Estimated by a model fitted to DFT

Si$_2$N$_2$O (Cmc2$_1$, orthorhombic), $\mathrm{Ba_{Si}}$–$\mathrm{Sn_{Si}}$ center | ML-estimated hybrid DFT (HSE06) (remark: shallow levels aren't counted) | (+/0) charge transition level above the VBM: 0.75 eV
zincite (ZnO), $\mathrm{C_{Zn}}$–$\mathrm{Ga_{Zn}}$ center | ML-hybrid DFT (HSE06) | pairing energy (positive means attraction) for $\mathrm{C_{Zn}}$ (q = +2) + $\mathrm{Ga_{Zn}}$ (q = +1) -> ($\mathrm{C_{Zn}}$–$\mathrm{Ga_{Zn}}$) (q = +3): -0.65 eV
β-Si$_3$N$_4$ (P6$_3$/m, hexagonal), $\mathrm{Cr_{i}}$–$\mathrm{N_{i}}$ center | estimated hybrid DFT (HSE06) (remark: shallow levels aren't counted) | (+/0) charge transition level above the VBM: 2.13 eV
InGaZnO4 (P2/m), Li on Zn's site next to Si on In's site, an ordered alloy | ML-predicted hybrid DFT (HSE06) | pairing energy (positive means attraction) for p-type limit, E$_F$ = E$_v$: 0.17 eV
α-quartz SiO$_2$ (P3$_2$21, trigonal), $\mathrm{Y_{Si}}$–$\mathrm{V_{Si}}$ center | estimated hybrid DFT (HSE06) (remark: shallow levels aren't counted) | (0/−) charge transition level above the VBM: 2.36 eV
rutile TiO2 (P42/mnm), Mg on Ti's site next to interstitial Cl | ML-hybrid DFT (HSE06) | pairing energy (positive means attraction) for neutral defects: 2.13 eV
c-Si, $\mathrm{As_{Si}}$–$\mathrm{Cr_{Si}}$ center | ML-estimated hybrid DFT (HSE06) | pairing energy (positive means attraction) for n-type limit, E$_F$ = E$_c$: 0.47 eV
wurtzite AlN (P63mc), As on N's site next to Sc on Al's site | ML-estimated hybrid DFT (HSE06) (remark: shallow levels aren't counted) | (4+/3+) charge transition level above the VBM: 0.08 eV
α-SnO (P4/nmm, tetragonal), $\mathrm{Cl_{i}}$–$\mathrm{Cu_{i}}$ center | ML-estimated hybrid DFT (HSE06) | pairing energy (positive means attraction) for p-type limit, E$_F$ = E$_v$: 0.09 eV
monoclinic ZrO2 (P21/c), Cl on O's site next to Nb on Zr's site | surrogate hybrid DFT (HSE06) | pairing energy (positive means attraction) for $\mathrm{Cl_{O}}$ (q = +1) + $\mathrm{Nb_{Zr}}$ (q = 0) -> ($\mathrm{Cl_{O}}$–$\mathrm{Nb_{Zr}}$) (q = +1): 0.29 eV
hexagonal BN, $\mathrm{Ag_{B}}$–$\mathrm{Cl_{i}}$ center | surrogate hybrid DFT (HSE06) (remark: shallow levels aren't counted) | (0/−) charge transition level above the VBM: 1.75 eV
ZrSiO$_4$ (I4$_1$/amd, tetragonal), $\mathrm{As_{O}}$–$\mathrm{F_{i}}$ center | surrogate hybrid DFT (HSE06) (remark: shallow levels aren't counted) | (3+/2+) charge transition level above the VBM: 1.63 eV
cubic Y$_2$O$_3$ (Ia$\bar{3}$, cubic), $\mathrm{Mg_{Y}}$–$\mathrm{P_{Y}}$ center | surrogate hybrid DFT (HSE06) (remark: shallow levels aren't counted) | (2+/+) charge transition level above the VBM: 0.74 eV
θ-Al$_2$O$_3$ (C2/m, monoclinic), $\mathrm{C_{O}}$–$\mathrm{Cr_{i}}$ center | ML-estimated hybrid DFT (HSE06) (remark: shallow levels aren't counted) | (0/−) charge transition level below the CBM: 1.43 eV
zinc-blende SiGe (F-43m), B on Ge's site next to interstitial Ni, an ordered alloy | surrogate hybrid DFT (HSE06) (remark: shallow levels aren't counted) | (+/0) charge transition level below the CBM: 1.08 eV
periclase (MgO), $\mathrm{Cd_{Mg}}$–$\mathrm{N_{i}}$ center | ML-hybrid DFT (HSE06) | pairing energy (positive means attraction) for p-type limit, E$_F$ = E$_v$: -0.67 eV
quartz-type GeO$_2$, $\mathrm{C_{O}}$–$\mathrm{Zn_{Ge}}$ center | ML-estimated hybrid DFT (HSE06) (remark: shallow levels aren't counted) | (3+/2+) charge transition level above the VBM: 1.58 eV
zinc-blende InP, $\mathrm{F_{P}}$–$\mathrm{Sn_{In}}$ center | ML-hybrid DFT (HSE06) (remark: shallow levels aren't counted) | (0/−) charge transition level above the VBM: 1.32 eV
sphalerite ZnSe, $\mathrm{Ti_{Zn}}$–$\mathrm{Ti_{Zn}}$ center | ML-predicted hybrid DFT (HSE06) (remark: shallow levels aren't counted) | (2+/+) charge transition level above the VBM: 1.28 eV
rhombohedral perovskite LaAlO$_3$, $\mathrm{Ni_{La}}$–$\mathrm{Sn_{La}}$ center | estimated hybrid DFT (HSE06) | pairing energy (positive means attraction) for $\mathrm{Ni_{La}}$ (q = +2) + $\mathrm{Sn_{La}}$ (q = +1) -> ($\mathrm{Ni_{La}}$–$\mathrm{Sn_{La}}$) (q = +3): 0.17 eV
A-type La$_2$O$_3$, defect pair of a native O interstitial and the vanadium interstitial | surrogate hybrid DFT (HSE06) | pairing energy (positive means attraction) for $\mathrm{O_{i}}$ (q = -2) + $\mathrm{vanadium_{i}}$ (q = 0) -> ($\mathrm{O_{i}}$–$\mathrm{vanadium_{i}}$) (q = -2): 0.45 eV
monoclinic HfO$_2$, $\mathrm{Br_{O}}$–$\mathrm{Y_{Hf}}$ center | ML-estimated hybrid DFT (HSE06) | pairing energy (positive means attraction) for neutral defects: 5.29 eV
C (Fd-3m), interstitial Na next to interstitial Ni | surrogate hybrid DFT (HSE06) (remark: shallow levels aren't counted) | (2+/+) charge transition level above the VBM: 0.99 eV
diamond-cubic Ge (Fd$\bar{3}$m, cubic), $\mathrm{N_{Ge}}$–$\mathrm{P_{Ge}}$ center | surrogate hybrid DFT (HSE06) | pairing energy (positive means attraction) for $\mathrm{N_{Ge}}$ (q = -1) + $\mathrm{P_{Ge}}$ (q = +1) -> ($\mathrm{N_{Ge}}$–$\mathrm{P_{Ge}}$) (q = 0): 1.1 eV
InGaAs2 (P-4m2), Se migration by the interstitial mechanism, ordered zinc-blende, charge 0 | ML-DFT (r2SCAN) | migration barrier: 0.65 eV
bixbyite In$_2$O$_3$ (Ia$\bar{3}$, cubic), $\mathrm{N_{O}}$–$\mathrm{Ti_{In}}$ center | ML-estimated hybrid DFT (HSE06) | pairing energy (positive means attraction) for n-type limit, E$_F$ = E$_c$: 0.55 eV
CaF$_2$ (Fm$\bar{3}$m, cubic), diffusion of the $\mathrm{Re_{Ca}}$-$\mathrm{V_{Ca}}$ complex, fluorite-type, charge state -2 | ML-estimated DFT (r2SCAN) | migration barrier: 2.45 eV
3C-SiC (F$\bar{4}$3m, cubic), $\mathrm{Li_{i}}$–$\mathrm{Si_{i}}$ center | surrogate hybrid DFT (HSE06) | pairing energy (positive means attraction) for $\mathrm{Li_{i}}$ (q = +1) + $\mathrm{Si_{i}}$ (q = 0) -> ($\mathrm{Li_{i}}$–$\mathrm{Si_{i}}$) (q = +1): 0.8 eV
2H-MoS2 (P63/mmc), La on Mo's site next to Ti on Mo's site | estimated hybrid DFT (HSE06) (remark: shallow levels aren't counted) | (2−/3−) charge transition level above the VBM: 1.34 eV
beta-Ga2O3 (C2/m), W on Ga's site next to Y on Ga's site | ML-estimated hybrid DFT (HSE06) | pairing energy (positive means attraction) for n-type limit, E$_F$ = E$_c$: 0.07 eV
sphalerite (ZnS), $\mathrm{C_{S}}$–$\mathrm{Co_{i}}$ center | estimated hybrid DFT (HSE06) (remark: shallow levels aren't counted) | (0/−) charge transition level below the CBM: 1.57 eV
ordered Hf$_{0.5}$Zr$_{0.5}$O$_2$ (Pc, monoclinic), $\mathrm{Ag_{Zr}}$–$\mathrm{Cr_{i}}$ center, chemically ordered alloy | surrogate hybrid DFT (HSE06) (remark: shallow levels aren't counted) | (3−/4−) charge transition level above the VBM: 5.28 eV